Neural-network predictions for known or invented materials (not calculations)

ML-HSE06 run on MgZnO2 [P3m1], N on O's site (remark: further charges may be stable) finished: (0/-) acceptor level above the valence band = 1.96 eV
ML-r2SCAN+rVV10 run on PtP2(100) on a Hf3Te2(001) substrate (remark: this method failed a lab check) finished: work per unit area to separate the interface into two free surfaces = 0.50 J/m^2
ML-r2SCAN with HSE06 band edges run on InAuS [P2_13, no. 198], Au-site vacancy (V_Au), under the most favorable growth conditions for the defect (remark: further charges may be stable) finished: defect formation enthalpy with the Fermi energy at midgap = 0.90 eV
ML-r2SCAN run on NaNd3GeS7(10-10) surface [P6_3, no. 173], from the bulk band edges (remark: 4f levels left out) finished: ionization energy = 5.13 eV
ML-r2SCAN run on Al6V3Pd8 [Pbca, no. 61] finished: intrinsic resistivity at 300 K = 65 μΩ-cm
ML-PBEsol run on Ba2Cu7Al [P-4m2, no. 115] finished: estimated band gap Eg = 0.00 eV
ML-r2SCAN run on amorphous Si84Y16 oxynitride with 39% N (remark: a learned potential made the glass) finished: low-frequency dielectric constant = 8.0
ML-r2SCAN run on La3Ni2O6 (La326) [I4/mmm, no. 139], neutral O-site vacancy (V_O), μ_O at the O-rich limit finished: E_form = 3.81 eV
ML-r2SCAN run on Na solute in Ag at 450 K finished: Gibbs energy of GB segregation = -0.28 eV
ML-r2SCAN+U run on BaNi(PO4)2 [C2/m, no. 12] finished: E_f = -2.28 eV/atom
ML-r2SCAN run on SrSnF4 [Amm2, no. 38] finished: electron effective mass m* = 0.71 m₀
ML-r2SCAN run on HfO2/crystalline Ti3ZrC4 interface, interfacial oxygen 2 nm⁻² (remark: a learned potential made the glass; this method failed a lab check) finished: effective metal work function = 3.50 eV
ML-r2SCAN+rVV10 run on a-In39Mg34S27 (remark: a learned potential made the glass) finished: ΔE_form = -0.64 eV/atom
ML-r2SCAN+rVV10 run on a-Sb42Ge21S37 (remark: a learned potential made the glass) finished: ΔE_form = -0.06 eV/atom
ML-r2SCAN run on Hf2BeC2 [C2/m, no. 12] finished: intrinsic resistivity at 300 K = 13.9 μΩ-cm
an ML model of the study of a defect (r2SCAN+rVV10, against HSE06's band edges, with one trapped carrier's self-interaction removed) run on GaSeI [Pca2_1, no. 29], Sb on the Se site (Sb_Se) (remark: further charges may be stable) finished: ΔEf of the defect at midgap under optimal growth conditions for its formation = 0.83 eV
ML-HSE06 run on BaAgSF [P4/nmm, no. 129] finished: high-frequency dielectric constant = 4.52
ML-r2SCAN run on BaPt4Sn12 [Im-3, no. 204] (remark: without LO-TO splitting) finished: highest optical phonon frequency at Γ = 166 1/cm
ML-r2SCAN run on Ru3Ta on amorphous ZrO2 with 4.5 O/nm² between them (remark: a learned potential made the glass; this method failed a lab check) finished: effective metal work function = 4.49 eV
ML-r2SCAN run on DyNi3Be2 [P6/mmm, no. 191] (remark: without LO-TO splitting) finished: highest optical phonon frequency at Γ = 583 1/cm
ML-r2SCAN run on FrAlH4 [Pnma, no. 62] (remark: without LO-TO splitting) finished: highest optical phonon frequency at Γ = 1884 1/cm
ML-r2SCAN run on C7H5BrO2 [P2_1/c, no. 14] finished: lattice contribution to the thermal conductivity at 300 K (directional average, single isotope per element, r2SCAN + BTE) = 1.46 W m⁻¹ K⁻¹
ML-r2SCAN run on CaZnIrAl [F-43m] finished: K0 = 96 GPa
ML-r2SCAN run on Ho7Fe13Co2Rh3 [P1, no. 1] finished: free-carrier plasma frequency = 2.16 eV